HfSiS contact to monolayer MoTe2
functional: ML-r2SCAN+rVV10
unrelaxed work of separation W_sep: 0.32 J/m^2

CaTe (space group Fm-3m)
functional: ML-r2SCAN and r2SCAN+rVV10
clamped-ion dielectric permittivity ε(∞): 5.90

AgSbF6 (space group #225)
functional: ML-r2SCAN
estimated VBM–CBM gap: 2.09 eV

film of α-BaCu2S2(101) on SiO2(100) [P43212]
functional: ML-r2SCAN+rVV10
remark: this method failed a lab check
interface separation energy: 1.96 J/m^2